Approximate values from a learned model for known or invented materials.

TlCaP3O9 (#188) was studied in ML-HSE06, where its magnetic moment per atom equals 0.00 μB per atom. CuMg2GaSe4 (#8) was studied in ML-r2SCAN + SOC, where its k-linear conduction-band spin-splitting coefficient equals 0.170 eV Å. Within ML-r2SCAN+rVV10, rhodium(111) on a corundum-structured gallium oxide (0001) substrate (remark: this method failed a lab check) is found to have a Young's contact angle of 117 °. AuBi2As (P4/mmm) was studied in ML-r2SCAN, where its magnetic moment per atom equals 0.00 μB per atom. Rb2Na2Eu4Nb2O13 (#15) was studied in ML-r2SCAN shifted to the HSE06 gap, where its estimated onset energy in excess of the band gap Eg equals 0.00 eV. Mg4Au15Mn (#123) was studied in ML-r2SCAN, where its ε2 at 5 eV excluding the intraband (Drude) term equals 4.4. Within ML-r2SCAN+rVV10 and r2SCAN, BaAg2GeSe3S (#1) is found to have a longitudinal e_max of 0.2 C m⁻². Within ML-r2SCAN+U, Ni7Ga16SnO32 (#8) is found to have a magnetization of 0.01 T. HfSSe (#81) was studied in ML-r2SCAN, where its mh* (DOS) equals 1.1 m₀. Y2Os2O7 (#15) was studied in ML-r2SCAN+U, where its lattice vibrational free energy at 100 K equals 63 meV per atom. lanthanum gallium garnet (La3Ga5O12) (#230) was studied in ML-r2SCAN shifted to the HSE06 gap, where its estimated onset energy in excess of the band gap Eg equals 0.08 eV. Within ML-r2SCAN+rVV10, CsNbWO5Cl2 (Pmn21) is found to have a magnetic moment per atom of 0.00 μB per atom.